Estimates, from a fitted model

Working with YbB3? Remember its ML-estimated stiffness coefficient C33 is 393 GPa. Using Ti3Si? Its ML-estimated C33 is 235 GPa. The ML-estimated C33 shown by K6PbO5 is 69 GPa.